Rough figures, taken from calculations and perturbed at random

bixbyite In2O3, complex of an empty In lattice site and the N_O substitutional defect at nearest-neighbour separation; approximate HSE06; binding energy when E_F lies at mid-gap 5.61 eV